Rough figures, taken from calculations and perturbed at random

Calculations on the C-Al pair (CB–AlB) in h-BN [P63/mmc] with approximate HSE06 hybrid DFT (remark: some electrons of Al_B–C_B(-2) may be the host's own; the host may rearrange around Al_B–C_B(-2); some electrons of Al_B(-2) may be the host's own) yield a pairing energy (> 0 is attractive) for Fermi level at the conduction band minimum of 0.33 eV.
With approximate HSE06 hybrid DFT, we obtain for the Si-Ga pair (SiGa–GaZn) in indium gallium zinc oxide InGaZnO4 [P2/m] (ordered alloy phase) a pairing energy (> 0 is attractive) for Fermi level at the conduction band minimum of -0.66 eV.
Calculations on Al on Zr's site next to Mg on Zr's site in monoclinic ZrO2 [P21/c] with approximate HSE06 hybrid DFT (remark: the host may rearrange around Al_Zr–Mg_Zr(0)) yield a pairing energy (> 0 is attractive) for neutral defects of 1.37 eV.
Calculations on the F-Sc pair (F_i–Sc_Si) in 4H-SiC with approximate HSE06 hybrid DFT yield a pairing energy (> 0 is attractive) for neutral defects of 3.33 eV.
Calculations on the S-P pair (SP–PIn) in zinc-blende InP [F-43m] with approximate HSE06 hybrid DFT yield a pairing energy (> 0 is attractive) for P_In^{0} + S_P^{+} -> (P_In-S_P)^{+} of 0.98 eV.
Calculations on the vacancy-Sc pair (VN–ScAl) in wurtzite AlN [P63mc] with approximate HSE06 hybrid DFT yield a pairing energy (> 0 is attractive) for Fermi level at the conduction band minimum of 1.81 eV.
With approximate HSE06 hybrid DFT, we obtain for the Y-C pair (YHf–CO) in o-HfO2 [Pca21] a pairing energy (> 0 is attractive) for C_O^{-} + Y_Hf^{-} -> (C_O-Y_Hf)^{2-} of -0.11 eV.
Calculations on the Fe-Be pair (FeGa–BeGa) in wurtzite GaN [P63mc] with approximate HSE06 hybrid DFT yield a pairing energy (> 0 is attractive) for Be_Ga^{0} + Fe_Ga^{0} -> (Be_Ga-Fe_Ga)^{0} of -0.06 eV.
With approximate HSE06 hybrid DFT, we obtain for the Li-S pair (Li_i–S_O) in beta-Ga2O3 [C2/m] a pairing energy (> 0 is attractive) for S_O^{2+} + Li_i^{+} -> (S_O-Li_i)^{3+} of -0.79 eV.
Calculations on the vacancy-La pair (VO–LaHf) in ordered Hf0.5Zr0.5O2 [Pc] (ordered alloy phase) with approximate HSE06 hybrid DFT (remark: the host may rearrange around La_Hf(+2)) yield a pairing energy (> 0 is attractive) for Fermi level at the host's own trapped hole's level of 0.37 eV.
With approximate HSE06 hybrid DFT, we obtain for the Li-Mg pair (Li_i–Mg_Si) in quartz (SiO2) [P3221] a pairing energy (> 0 is attractive) for Mg_Si^{2-} + Li_i^{+} -> (Mg_Si-Li_i)^{-} of 2.52 eV.
With approximate HSE06 hybrid DFT, we obtain for the vacancy-Nb pair (VS–NbMo) in 2H-MoS2 an ε(0/-) − Ev of -0.15 eV.
With approximate HSE06 hybrid DFT, we obtain for the H-N pair (H_i–N_O) in alpha-quartz GeO2 [P3121] a pairing energy (> 0 is attractive) for neutral defects of 4.6 eV.
Calculations on the H-F pair (H_i–F_O) in romarchite (SnO) with approximate HSE06 hybrid DFT yield a pairing energy (> 0 is attractive) for neutral defects of 0.44 eV.
With approximate HSE06 hybrid DFT, we obtain for N on O's site next to Si on Al's site in θ-Al2O3 [C2/m] an Ec − ε(+/0) of 4.67 eV.
Calculations on the C–vacancy pair moving on the O sublattice in zircon-type ZrSiO4 [I41/amd] (charge state -2) with approximate r2SCAN meta-GGA yield a migration energy (Em) for three-dimensional transport of 4.15 eV.
With approximate HSE06 hybrid DFT, we obtain for a zinc divacancy (VZn–VZn) in wurtzite ZnO (remark: the host may rearrange around v_Zn–v_Zn(0); the host may rearrange around v_Zn–v_Zn(-1)) an ε(0/-) − Ev of 0.61 eV.
Calculations on the H-vacancy pair (H_i–V_O) in sinoite (Si2N2O) with approximate HSE06 hybrid DFT (remark: the host may rearrange around v_O–H_i(-3); at or just beyond a band edge in HSE06) yield an ε(2-/3-) − Ev of 6.41 eV.
Calculations on the vacancy-N pair (VO–NO) in c-In2O3 with approximate HSE06 hybrid DFT (remark: the host may rearrange around N_O–v_O(+4)) yield a pairing energy (> 0 is attractive) for N_O^{2+} + V_O^{2+} -> (N_O-V_O)^{4+} of -0.49 eV.
Calculations on Ga on As's site next to Se on As's site in zinc-blende GaAs [F-43m] with approximate HSE06 hybrid DFT yield an Ec − ε(+/0) of 1.42 eV.
Calculations on S on Ge's site next to S on Ge's site in diamond-cubic Ge [Fd-3m] with approximate HSE06 hybrid DFT yield a pairing energy (> 0 is attractive) for S_Ge^{+} + S_Ge^{+} -> (S_Ge-S_Ge)^{2+} of 2.15 eV.
Calculations on diffusion of interstitial He in bcc Nb [Im-3m] with approximate r2SCAN meta-GGA yield a migration energy (Em) for three-dimensional transport of 0.17 eV.
Calculations on the Ga–vacancy pair moving on the Sn sublattice in rutile SnO2 [P42/mnm] (charge state -5) with approximate HSE06 hybrid DFT (remark: r2SCAN's barrier changed by -0.32 eV from the smaller supercell to the larger, so it may not be converged in the cell's size; The guest and the vacancy have formal charges of one sign, so they may repel, and be kept together only by the definition) yield a [0 0 1] migration barrier of 1.68 eV.
With approximate HSE06 hybrid DFT, we obtain for Mg migration by the interstitial mechanism in ZnSe [F-43m] (zinc-blende, charge +2) a migration energy (Em) for three-dimensional transport of 0.86 eV.